Surrogate-model predictions

YB4 (100)/ScTe (10-10); ML-r2SCAN+rVV10; work of separation: 1.12 J/m^2
WC (11-20)/TiSi (110); ML-r2SCAN+rVV10; work of separation: 3.87 J/m^2
ScPtSb (110)/NaCl (110); ML-r2SCAN+rVV10; work of separation: 0.51 J/m^2
Fd-3m LiZn(100) on I4/mcm Mo5Si3(100); ML-r2SCAN+rVV10; work of separation: 2.82 J/m^2
PdTe (0001)/Li2PdO2 (001); ML-r2SCAN+rVV10 (remark: this method failed a lab check: work of separation); work of separation: 0.44 J/m^2
Fm-3m K2S(111) on P3121 AlAsO4(0001); ML-r2SCAN+rVV10; work of separation: 1.05 J/m^2
PdAs2 (110)/Co2Al9 (001); ML-r2SCAN+rVV10; work of separation: 2.28 J/m^2
Cu (110)/LiTa3O8 (110); ML-r2SCAN+rVV10 (remark: this method failed a lab check: work of separation); work of separation: 0.79 J/m^2
Pm-3m YPd3(100) on I4/mcm Hf2Si(101); ML-r2SCAN+rVV10; work of separation: 3.91 J/m^2
Co2MnAl (110)/TbTe (100); ML-r2SCAN+rVV10; work of separation: 1.82 J/m^2
Cmcm YSi(111) on Pnma LaInO3(100); ML-r2SCAN+rVV10 (remark: this method failed a lab check: work of separation); work of separation: 1.95 J/m^2
Fd-3m TiW(110) [bcc (110)] on Cmc21 Sr2Nb2O7(010); ML-r2SCAN+rVV10 (remark: this method failed a lab check: work of separation); work of separation: 2.29 J/m^2